## YAu7Cu5 [Imm2]
ML-DFT-r2SCAN results
imaginary dielectric function ε2 (interband only) at 1.5 eV: 18.9

## Ga2ZnSe2S2 [P1, #1]
ML-DFT-r2SCAN results
F_vib including zero-point energy at 100 K: 31.7 meV atom⁻¹